Learned estimates of DFT results for real and hypothetical materials.

Zn8In9B3S26 [P2_1/c] by ML-r2SCAN → density 3.98 g/cm3
BaSnS3 [P-1] by ML-r²SCAN+rVV10 → cohesive energy with SOC 4.25 eV atom⁻¹
Mg8Zr2Sc2Cu11 [Aem2] by ML-r2SCAN → electronic DOS g(EF) 0.518 per eV per atom
Ba3Sc3NbSi2O14 [P321], magnesium at the scandium position (MgSc) by ML-DD-RSH-CAM (remark: further charges may be stable) → (0/-) level's depth below the conduction band minimum 4.48 eV
AgAlSeO [Cc], at T = 300 K by ML-r2SCAN → frequency at 50% cumulative lattice thermal conductivity 54.8 cm⁻¹
Sb2Zn [I4/mmm] by ML-r2SCAN → smallest intraband plasma frequency 5.39 eV
Fe2Si3O8 [C2/m], at T = 300 K by ML-r²SCAN+U → c-axis lattice thermal conductivity 15.1 W/m·K
NiAgSnTe2Se [R3m] by ML-r2SCAN → elastic constant C13 45 GPa